Machine-learning estimates, not calculations

compound & theory & remark & W_sep [J m⁻²] \\
\hline
R-3m PtTe(0001) on P63/mmc TiSe(10-10) & ML-r2SCAN+rVV10 & - & 0.48 \\
rhombohedral Ti5Al2C3 (0001) on top of tetragonal MgSiAs2 (110) & ML-r2SCAN+rVV10 & this method failed a lab check: work of separation & 2.96 \\
rhombohedral Sb (01-15) on top of orthorhombic TaB (010) & ML-r2SCAN+rVV10 & - & 3.17 \\
Fm-3m VN(100) on Fm-3m Th(110) & ML-r2SCAN+rVV10 & - & 2.23 \\